Surrogate-model predictions for real and hypothetical materials

F-43m SiGe(110) on P42/mnm GeO2(110); ML-r²SCAN+rVV10 with HSE06 band edges; VBO (SiGe relative to GeO2): 3.08 eV
orthorhombic AgCu2PS4(010) deposited on cubic CeO2(111); ML-r²SCAN+rVV10 with HSE06 band edges; VBO (AgCu2PS4 relative to CeO2): 1.81 eV
orthorhombic Bi2S3(100) deposited on cubic InP(110); ML-r²SCAN+rVV10 with HSE06 band edges; VBO (Bi2S3 relative to InP): -1.01 eV
triclinic Te3SeO8(001) deposited on Hg2NF(001) [I41/amd]; ML-r²SCAN+rVV10 with HSE06 band edges; VBO (Te3SeO8 relative to Hg2NF): -1.41 eV
tetragonal Cs2HgO2(101) deposited on monoclinic Cu2GeSe3(010); ML-r²SCAN+rVV10 with HSE06 band edges; VBO (Cs2HgO2 relative to Cu2GeSe3): -0.13 eV
P-3m1 MgI2(0001) on I222 Ag2BaSnS4(010); ML-r²SCAN+rVV10 with HSE06 band edges; VBO (MgI2 relative to Ag2BaSnS4): -1.47 eV
P4/nmm SnO(001) on Cc Cu2GeSe3(010); ML-r²SCAN+rVV10 with HSE06 band edges; VBO (SnO relative to Cu2GeSe3): 0.15 eV
I-43m Li3NbO4(110) on Pnma CsPbBr3(010); ML-r²SCAN+rVV10 with HSE06 band edges; VBO (Li3NbO4 relative to CsPbBr3): -2.33 eV
ilmenite-type CaSnO3(0001) deposited on cubic CuCl(110); ML-r²SCAN+rVV10 with HSE06 band edges; VBO (CaSnO3 relative to CuCl): -1.39 eV
P-3m1 Ge2Sb2Te5(0001) on Pnma SrCO3(001); ML-r²SCAN+rVV10 with HSE06 band edges; VBO (Ge2Sb2Te5 relative to SrCO3): 1.52 eV
cubic KMgF3(100) deposited on monoclinic Ta2O5(110); ML-r²SCAN+rVV10 with HSE06 band edges; VBO (KMgF3 relative to Ta2O5): -2.60 eV
PbFCl-type BaHCl(001) deposited on cubic Si(111); ML-r²SCAN+rVV10 with HSE06 band edges; VBO (BaHCl relative to Si): -2.23 eV
orthorhombic SrBi2Ta2O9(100) deposited on cubic BaS(100); ML-r²SCAN+rVV10 with HSE06 band edges; VBO (SrBi2Ta2O9 relative to BaS): -1.18 eV
tetragonal SrTiN2(001) deposited on cubic Y2O3(110); ML-r²SCAN+rVV10 with HSE06 band edges; VBO (SrTiN2 relative to Y2O3): 2.39 eV
hexagonal MoSe2(0001) deposited on tetragonal BaWO4(101), fit 2; ML-r²SCAN+rVV10 with HSE06 band edges; VBO (MoSe2 relative to BaWO4): 1.49 eV
InSe(0001) [P63/mmc] deposited on β-Lu2Si2O7(110); ML-r²SCAN+rVV10 with HSE06 band edges; VBO (InSe relative to Lu2Si2O7): 2.33 eV
enargite-type Cu3PSe4(010) deposited on cubic InAs(111)A; ML-r²SCAN+rVV10 with HSE06 band edges; VBO (Cu3PSe4 relative to InAs): -0.26 eV
cubic ZnS(100) deposited on orthorhombic perovskite NaMgF3(010); ML-r²SCAN+rVV10 with HSE06 band edges; VBO (ZnS relative to NaMgF3): 4.06 eV
cubic ZnSe(110) deposited on tetragonal InGaSb2(100) [zincblende (110)]; ML-r²SCAN+rVV10 with HSE06 band edges; VBO (ZnSe relative to InGaSb2): -1.40 eV
Cmc21 SrBi2Ta2O9(110) on Fd-3m MgAl2O4(111), fit 2; ML-r²SCAN+rVV10 with HSE06 band edges; VBO (SrBi2Ta2O9 relative to MgAl2O4): 0.03 eV
F-43m ZnS(110) on Pnma BaCl2(001); ML-r²SCAN+rVV10 with HSE06 band edges; VBO (ZnS relative to BaCl2): 1.59 eV
tetragonal CuInSe2(101) deposited on orthorhombic Sr2Nb2O7(010); ML-r²SCAN+rVV10 with HSE06 band edges; VBO (CuInSe2 relative to Sr2Nb2O7): 2.62 eV
tetragonal Bi2O2Te(112) deposited on cubic GaSb(110); ML-r²SCAN+rVV10 with HSE06 band edges; VBO (Bi2O2Te relative to GaSb): -0.62 eV
cubic SiGe(110) deposited on tetragonal MnO2(110); ML-r²SCAN+rVV10 with HSE06 band edges; VBO (SiGe relative to MnO2): 1.32 eV